ML estimates for possibly hypothetical materials (not first-principles results).

We ran ML-r²SCAN+rVV10 on GeCu2Se4 (2L) (remark: this method failed a lab check) and found that its reversible work of separation per unit interface area is 0.339 J m⁻².
We ran ML-r²SCAN+rVV10 on bilayer TaFeTe4 (remark: this method failed a lab check) and found that its reversible work of separation per unit interface area is 0.360 J m⁻².
We ran ML-r²SCAN+rVV10 on bilayer ClO2 (remark: this method failed a lab check) and found that its reversible work of separation per unit interface area is 0.218 J m⁻².
We ran ML-r²SCAN+rVV10 on GeI (2L) (remark: this method failed a lab check) and found that its reversible work of separation per unit interface area is 0.229 J m⁻².
When NiGeTe (2L) is calculated with ML-r²SCAN+rVV10 (remark: this method failed a lab check), the reversible work of separation per unit interface area is 0.481 J m⁻².
We ran ML-r²SCAN+rVV10 on TaCrTe4 (2L) (remark: this method failed a lab check) and found that its reversible work of separation per unit interface area is 0.351 J m⁻².
We ran ML-r²SCAN+rVV10 on MgAl2Te4 (2L) (remark: this method failed a lab check) and found that its reversible work of separation per unit interface area is 0.226 J m⁻².
When bilayer La2SbSe2 is calculated with ML-r²SCAN+rVV10 (remark: this method failed a lab check), the reversible work of separation per unit interface area is 0.329 J m⁻².
We ran ML-r²SCAN+rVV10 on VNiTe3 (2L) (remark: this method failed a lab check) and found that its reversible work of separation per unit interface area is 0.366 J m⁻².
When ThNCl (2L) is calculated with ML-r²SCAN+rVV10 (remark: this method failed a lab check), the reversible work of separation per unit interface area is 0.422 J m⁻².
We ran ML-r²SCAN+rVV10 on CaTiBr6 (2L) (remark: this method failed a lab check) and found that its reversible work of separation per unit interface area is 0.209 J m⁻².
When TaNbSe4 (2L) is calculated with ML-r²SCAN+rVV10 (remark: this method failed a lab check), the reversible work of separation per unit interface area is 0.367 J m⁻².